# Estimates from a network trained on simulations

We ran ML-r²SCAN on Ga₆ReTc₂Sb₆W₃ (Cmmm, orthorhombic) and found that its modulus of elasticity in shear is 90 GPa.
We ran ML-r²SCAN on TaV2C2 (C2) and found that its E_f is -0.59 eV per atom.
When ScV₂O₆ (P4₂/mnm, tetragonal) is calculated with ML-r²SCAN, the bulk modulus K is 222 GPa.
We ran ML-r2SCAN+rVV10 on the SnPt₂Te₄ bilayer (remark: this method failed a lab check) and found that its work of separation W_sep is 0.468 J m⁻².
When I4/mmm VNi3(001) on F-43m BeTe(110) is calculated with ML-r2SCAN+rVV10 with HSE06 band edges (remark: this method failed a lab check), the φ_Bn is 1.24 eV.
When AcV₄Se₈ (P6₃/mmc, hexagonal) is calculated with ML-r²SCAN, the bulk modulus K is 49.1 GPa.
When CsMnIO6 (P312) is calculated with ML-HSE (remark: without LO-TO splitting), the highest phonon wavenumber at q = 0 (without LO–TO splitting) is 727 cm⁻¹.
When LaNiCu (Imma, orthorhombic) is calculated with ML-GGA-PBEsol, the bulk modulus K is 97 GPa.